Estimates, from a fitted model

# ML-estimated static relative permittivity; ML-estimated highest optical mode frequency [wavenumbers]; ML-estimated total thermal conductivity [W/(m K)]; ML-estimated energy gap [eV]
Nb$_2$Zn$_3$S$_8$ 13, 451, 1.37, 1.87
CuLu$_2$Si$_2$O$_8$ 9, 1031, 4.38, 3.32
RbSn6As3O14 12, 864, 2.36, 3.04
Sr3SmTa3Fe6O21 37, 796, 2.60, 2.08
Ni$_{0.91}$Mg$_{0.09}$O 12, 511, 14.4, 3.86
Bi$_{0.41}$Y$_{0.59}$VO$_4$ 22, 895, 2.39, 2.68
SmSc0.99Fe0.01O3 24, 661, 2.98, 4.61
TaTiGaO$_6$ 36, 875, 3.92, 3.48
Y$_2$Hf$_2$O$_5$Se$_2$ 20, 629, 3.07, 2.62
Mg0.87Fe0.13O 11, 552, 7.6, 3.79
In$_2$Ga$_2$HCS$_7$ 9, 1357, 1.57, 3.00
Mg0.2V2Hg0.8O6 14, 976, 2.03, 2.35
GdZrNbO$_6$ 27, 821, 2.51, 4.24
K2CdS2O8 [C2/c] 7.6, 1176, 1.49, 5.65
Sr$_3$GeNiO$_6$ 11, 760, 1.75, 3.38
Ba$_2$HoNb$_{0.95}$Ta$_{0.05}$Ce$_{0.018}$O$_{6.036}$ 40, 811, 2.82, 3.79